Machine-learning estimates, not calculations

A sulfur-on-oxygen substitution complexed with the beryllium interstitial in baddeleyite-type hafnium dioxide was studied in ML-HSE06 hybrid DFT, where its association energy (positive means attraction) for E_F at midgap equals 0.31 eV.